compound	space group	theory	estimated bandgap [eV]
ZnCd₂Se₂S	#36	ML-r2SCAN+rVV10	1.49